Estimates, from a fitted model

compound | ML-estimated energy gap [eV]
CuPrS3 1.39
Tl2BiP2S6.3In0.7 1.83
K2As3 0.86
Bi1.9Ga0.1Te3 (R-3m) 0.24
Dy0.98Lu0.02FeTe3 0.17
Ni3Rb2Se4 0.94
Hg3AsSe4Cl 2.15
Ga0.7In0.3As0.113Sb0.887 0.49
Cs2Se 3.26
AlAg0.85Br0.15O2 3.41
MnH2FO2 (P21/m) 2.56
Ag0.08K0.92NaMg2Si4O10F2 6.44
CsNdP2S6 3.14
CsRb0.63Tl0.27Cl3 2.91
La2SiCS7 3.28
Tl(VSe2)2 0.15
Cu2GeS2.19Se0.81 1.49
CeCuTe2 0.92
FeSnSbO6 2.44
Ga0.0118Si0.0472Ge0.926Sn0.015 0.67
Mn2Ga0.06Al0.94Cl2 2.32
Sr1.0872Ba0.7248H2.618Br 3.21
CaYClO2 5.93
Zn2Ta0.85Nb0.15N3 2.62
Na0.88K0.12AsSe2 1.89
Cs2NaErI6 3.91
AlAs0.2P0.8 2.25
KRuO3 0.53
CuHg7S8 1.08
Rb2ZnS2 3.96
Tm4H9ClO13 5.38
Cs2Zn3O4 3.62